Estimates for ideal, clean interfaces

Compound	Theory	Remark	Work of separation [J/m²]
ThNi2(0001) grown on Co2AlSi2(0001)	ML-r²SCAN+rVV10	-	5.02
P63/mmc BaAgP(0001) on Fm-3m Mg2Si(111)	ML-r²SCAN+rVV10	-	0.84
P21/c Ba2Bi2O5(10-1) on Fm-3m PbSe(111)	ML-r²SCAN+rVV10	-	0.71
YGe(001) grown on PbS(111)	ML-r²SCAN+rVV10	this method failed a lab check: work of separation	1.43
HfSi2(010) grown on Ti3AlN(100)	ML-r²SCAN+rVV10	-	3.52
P4/nmm TaMoN(001) on P63/mmc Be(0001)	ML-r²SCAN+rVV10	-	1.72
Pmc21 AlInN2(010) [wurtzite (10-10)] on R-3c IrF3(01-12)	ML-r²SCAN+rVV10	-	1.7
ScRh3(111) grown on ilmenite-type CaSnO3(0001)	ML-r²SCAN+rVV10	this method failed a lab check: work of separation	1.33